Machine-learning estimates, not calculations

We ran ML-estimated HSE06 hybrid DFT on a C_{Mo}-Hf_{Mo} pair in molybdenite (molybdenum(IV) sulfide) [P6_3/mmc] (remark: shallow levels aren't counted) and found that its transition level above valence band (-1/-2) is 0.66 eV. We ran estimated HSE06 hybrid DFT on a Be_{Zn}-Li_{i} pair in zinc-blende ZnS [F-43m] (remark: shallow levels aren't counted) and found that its transition level above valence band (+1/-1) is 3.17 eV. We ran ML-HSE06 hybrid DFT on Li on Al's site next to S on O's site in α-Al2O3 [R-3c] (remark: shallow levels aren't counted) and found that its transition level above valence band (+4/+3) is 1.18 eV. We ran surrogate HSE06 hybrid DFT on Lu on Si's site next to N on O's site in Si2N2O [Cmc21] (remark: shallow levels aren't counted) and found that its transition level above valence band (+2/+1) is 0.81 eV.